P63mc CdS(11-20) on Pnnm In4Se3(100)
functional: ML-r²SCAN+rVV10 with HSE06 band edges
valence band offset Ev(CdS) − Ev(In4Se3): -1.38 eV